Rough figures, taken from calculations and perturbed at random

1. monoclinic Ga2O3, Ca replacing a Ga atom paired with substitutional F on the O sublattice: approximate HSE06 binding energy, neutral complex from neutral partners 3.77 eV
2. cubic In2O3, 1NN complex of the Sn_In substitutional defect with the Ge-on-In substitution: approximate HSE06 energy gain upon Ge_In(+1) + Sn_In(+1) → Ge_In–Sn_In(+2) -0.64 eV
3. 4H-SiC in P63mc, Be on Si's site next to vanadium (V, which isn't a vacancy) on Si's site: approximate HSE06 E<sub>b</sub> (isolated defects minus complex) for neutral pair from neutral constituents 1 eV
4. HfZrO4 in Pc, nearest-neighbor pair of lanthanum on the zirconium site and carbon on the oxygen site, an ordered alloy: approximate HSE06 charge-conserving binding energy for C_O(-2) + La_Zr(-1) → C_O–La_Zr(-3) -0.96 eV
5. anatase TiO2 in I41/amd, vacancy of O next to a vacancy of O: approximate HSE06 binding energy (positive if they attract) (between neutral defects) 0.07 eV
6. zinc-blende GaP, nearest-neighbour pair of the P monovacancy and S occupying one P site: approximate HSE06 (remark: S_P–v_P(-1) can rearrange into a lower defect; the host may rearrange around S_P–v_P(-1); S_P–v_P can rearrange into a lower defect; v_P can rearrange into a lower defect) stabilization energy of the pair in S_P(+1) + v_P(-2) → S_P–v_P(-1) 1.53 eV
7. sphalerite ZnSe, V_Se defect with one Li atom in place of a host Zn atom as its nearest neighbour: approximate HSE06 binding energy (attraction positive) for Li_Zn(-1) + v_Se(+2) → Li_Zn–v_Se(+1) 0.86 eV
8. crystalline InGaZnO4, with Ga and Zn ordered in rows, interstitial O next to Al at a site normally held by Ga: approximate HSE06 binding energy, neutral complex from neutral partners 0.22 eV
9. zincite (ZnO), Ga on Zn's site next to a vacancy of Zn: approximate HSE06 binding energy with pair and constituents neutral 2.57 eV
10. monoclinic HfO2, nearest-neighbour pair of Zr at a site normally held by Hf and Y at a site normally held by Hf: approximate HSE06 binding energy with pair and constituents neutral 0.15 eV
11. bulk 2H-MoS2, one Ti atom in place of a host Mo atom directly beside a vacancy on the S sublattice: approximate HSE06 pair binding energy at total charge 0 0.42 eV
12. cubic ZnTe, nearest-neighbor pair of a tellurium vacancy and chlorine on the tellurium site: approximate HSE06 (remark: the host may rearrange around Cl_Te–v_Te(+1); v_Te can rearrange into a lower defect) fixed-charge binding energy (q = +1) 0.4 eV
13. bulk hexagonal BN, C on B's site next to a vacancy of B: approximate HSE06 (remark: v_B can rearrange into a lower defect) neutral-state association energy 3.47 eV
14. silicon, vacant Si site in the first coordination shell of Bi at a site normally held by Si: approximate HSE06 (remark: the host may rearrange around v_Si(-2)) charge-conserving binding energy for Bi_Si(+1) + v_Si(-2) → Bi_Si–v_Si(-1) 1.73 eV
15. zircon, ZrSiO4, H interstitial directly beside the La_Zr substitutional defect: approximate HSE06 stabilization energy of the pair in La_Zr(-1) + H_i(+1) → La_Zr–H_i(0) 0.69 eV
16. diamond-cubic Ge, In occupying one Ge site in the first coordination shell of In on the Ge sublattice: approximate HSE06 binding energy (positive if they attract) (between neutral defects) -0.06 eV
17. monoclinic ZrO2, single Zr vacancy next to Ge on the Zr sublattice: approximate HSE06 (remark: the host may rearrange around Ge_Zr–v_Zr(0); the host may rearrange around v_Zr(0); v_Zr can rearrange into a lower defect) binding energy, neutral complex from neutral partners 0.66 eV
18. hexagonal La2O3 in P-3m1, nearest-neighbour configuration of the N_O substitutional defect and the Si_La substitutional defect: approximate HSE06 (remark: N_O–Si_La(+5) may not be converged; N_O(+4) may not be converged) defect-pair binding energy for N_O(+4) + Si_La(+1) → N_O–Si_La(+5) 0.55 eV
19. rhombohedral LaAlO3 in R-3c, nearest-neighbor pair of Si in place of one Al atom and Hf substituting for Al: approximate HSE06 binding energy for E_F pinned at the conduction band's bottom 0.27 eV
20. In0.5Ga0.5As, with In and Ga in alternate (001) planes (the real alloy is mostly random), Si on Ga's site next to Te on As's site: approximate HSE06 pair binding energy for a Fermi level at mid-gap -0.34 eV
21. low quartz (SiO2), Hf on Si's site next to interstitial O: approximate HSE06 binding energy (positive if they attract) (between neutral defects) 0.19 eV
22. hafnon, HfSiO4, complex of substitutional P on the Si site and substitutional N on the O site at nearest-neighbour separation: approximate HSE06 binding energy (positive if they attract) (between neutral defects) 5.48 eV
23. α-Al2O3 in R-3c, complex of a vacant Al site and a vacancy on the O site: approximate HSE06 (remark: the host may rearrange around v_Al–v_O(-3); v_Al can rearrange into a lower defect) binding energy of the pair in charge state -3 -0.04 eV
24. Cu2O in Pn-3m, N on O's site next to a vacancy of Cu: approximate HSE06 binding energy (positive if they attract) (N_O(0) + v_Cu(-1) → N_O–v_Cu(-1)) 0.22 eV